Machine-learned estimates follow: all values approximate what the named method would give, and none is a calculation or measurement. Some random noise has been added.

Within estimated HSE06, the pair stabilization energy (energy saved by combining two neutral defects into a neutral complex) for the nearest-neighbour configuration of the N_As substitutional defect and the Bi_As substitutional defect in AlAs (F-43m) comes to 0.84 eV.
The pair binding energy (energy of the isolated neutral defects minus that of the neutral pair) for As on the C sublattice and a single Bi atom replacing Si side by side in SiC (P63mc), according to estimated HSE06, is -0.20 eV.
With exchange and correlation described by estimated HSE06, the binding energy (cost of moving the two defects far apart, all species neutral) for interstitial Mn adjacent to Ca at a site normally held by Si in Si2N2O is 7.0 eV.
Note on N substituting for O as a nearest neighbour of a vacancy on the Zn sublattice in InGaZnO4 (remark: all defects neutral): binding energy with estimated HSE06 is 0.2 eV.
With exchange and correlation described by estimated HSE06, the pairwise binding energy for GaN containing substitutional Sb on the Ga site and one Ti atom in place of a host Ga atom as nearest neighbours (remark: all defects neutral) is about 0.7 eV.
For Sr occupying one B site and one Se atom in place of a host N atom in adjacent positions in the cubic BN lattice, estimated HSE06 gives the association energy (energy released on pairing, with all species neutral) as about 2.3 eV.
For one Ta atom in an interstitial position and interstitial Hf on neighbouring sites in zinc-blende InP, the pair binding strength (energy by which the neutral pair lies below its separate neutral constituents) at the estimated HSE06 level of theory is 1.1 eV.
In estimated HSE06, the defect-pair binding energy associated with an interstitial Ta atom in the first coordination shell of a single Cl atom replacing O in fluorite CeO2 (remark: all defects neutral) is -0.32 eV.
Here the binding energy for Se substituting for O in the first coordination shell of the Ti interstitial in bixbyite Sc2O3 (remark: all defects neutral) is given by estimated HSE06 as about -0.13 eV.
